Machine-learning estimates, not calculations

We ran ML-estimated r2SCAN+rVV10 on V3B2(100) [P4/mbm] on an Ir(100) [Fm-3m] substrate and found that its work of separation is 6.2 J/m².
When PtGe(001) [Pnma] on a WTe2(001) [Pmn21] substrate is calculated with ML-estimated r2SCAN+rVV10, the work of separation is 0.5 J/m².
We ran ML-estimated r2SCAN+rVV10 on Sr2NI(11-20) [R-3m] on a SnS(100) [Pnma] substrate and found that its work of separation is 0.6 J/m².
When TaP(001) [I41md] on a Hf(0001) [P63/mmc] substrate is calculated with ML-estimated r2SCAN+rVV10, the work of separation is 4.9 J/m².
When TiIr3(111) [Pm-3m] on an YH2(111) [Fm-3m] substrate is calculated with ML-estimated r2SCAN+rVV10, the work of separation is 3 J/m².
When V2C(111) with a La(001) overlayer is calculated with ML-estimated r2SCAN+rVV10 (remark: this method has passed no lab check, and failed one on pairs that react), the work of separation is 2.9 J/m².
When P6/mmm YbSi2(11-20) on P4/mmm NbIr(101) is calculated with ML-estimated r2SCAN+rVV10, the work of separation is 3 J/m².
We ran ML-estimated r2SCAN+rVV10 on HfSiS(001) [P4/nmm] on an Ag(110) [Fm-3m] substrate and found that its work of separation is 0.9 J/m².